Machine-learning estimates, not calculations

At the ML-predicted r2SCAN+rVV10 level, YScO3(100) [Pnma] with a W(110) [Im-3m] overlayer (remark: this method failed a lab check: work of separation) shows an ideal work of separation of 2.04 J/m2.
According to ML-predicted r2SCAN+rVV10, Nb5N6(0001) [P6_3/mcm] with a Zn(0001) [P6_3/mmc] overlayer has an ideal work of separation of 2.02 J/m2.